{"compound": "Rh(111) bonded to CaSnO3(001)", "method": "ML-r2SCAN+rVV10", "remark": "this method failed a lab check", "work of separation (WoS) [J/m²]": 1.93}
{"compound": "AlAs0.0625P0.9375/In0.9375Al0.0625As0.9375Sb0.0625 on InP(001)", "method": "ML-HSE06+SOC", "remark": "this method failed a lab check", "conduction-band edge of In0.9375Al0.0625As0.9375Sb0.0625 above that of AlAs0.0625P0.9375 [eV]": -0.35}
{"compound": "Be13Ho", "space_group": "Fm-3c, cubic", "system": "(100) surface", "method": "ML-DFT-r2SCAN", "DFT-r2SCAN adsorption energy of atomic hydrogen [eV]": -1.09}
{"compound": "Cd2YbSb2", "space_group": "P-3m1, trigonal", "system": "(0001) surface", "method": "ML-DFT-r2SCAN", "work function [eV]": 3.62}
{"compound": "PdAg16Al7Zr12", "space_group": "Imm2, orthorhombic", "system": "(010) surface", "method": "ML-DFT-r2SCAN", "surface energy γ [J/m²]": 1.60}
{"compound": "Al3YC6N8", "space_group": "Pmn21, orthorhombic", "system": "neutral V_Al, aluminum chemical potential at its upper limit", "method": "ML-DFT-r2SCAN", "formation energy [eV]": 6.00}
{"compound": "SrOGa4", "space_group": "P-6m2, hexagonal", "method": "ML-r2SCAN, from the Fermi surface", "mean plasma energy ħω_p [eV]": 3.66}
{"compound": "a-Zr0.86Al0.07Ta0.07O2", "method": "ML-DFT-r2SCAN", "remark": "a learned potential made the glass", "static dielectric constant": 22.9}
{"compound": "ZrLiNaO3", "space_group": "Fddd, orthorhombic", "method": "ML-DFT-r2SCAN", "remark": "without LO-TO splitting", "highest Γ-point phonon frequency [1/cm]": 679}
{"compound": "BaNb3Tl3O13", "space_group": "R-3", "system": "at 300 K", "method": "ML-DFT-r2SCAN", "monoisotopic lattice thermal conductivity [W/(m·K)]": 1.83}
{"compound": "Cu3Au(111) contact to ML MoSSe (Se side down)", "method": "ML-r2SCAN+rVV10 with HSE06 band edges", "remark": "this method failed a lab check", "Schottky barrier to the conduction band [eV]": 0.76}
{"compound": "Mg2SiBi2F16", "space_group": "Pa-3, cubic", "system": "300 K", "method": "ML-DFT-r2SCAN", "monoisotopic lattice thermal conductivity [W/(m·K)]": 1.15}
{"compound": "Ca4NiO6", "space_group": "R-3c", "method": "ML-r2SCAN+U", "high-frequency relative permittivity": 4.96}
{"compound": "SiOSe", "space_group": "P21/c, monoclinic", "method": "ML-r2SCAN and r2SCAN+rVV10", "high-frequency relative permittivity": 3.58}
{"compound": "Zn0.75Mg0.25S0.125Se0.875/Al0.4375Ga0.5625As on Si0.5625Ge0.4375(110)", "method": "ML-HSE06+SOC", "remark": "this method failed a lab check", "conduction-band edge of Al0.4375Ga0.5625As above that of Zn0.75Mg0.25S0.125Se0.875 [eV]": 0.22}
{"compound": "a-Te0.57Zn0.16Si0.14W0.13O1.97", "method": "ML-r2SCAN with HSE06's shift", "remark": "a learned potential made the glass; this method failed a lab check", "estimated optical band gap Eg from the Tauc plot [eV]": 3.78}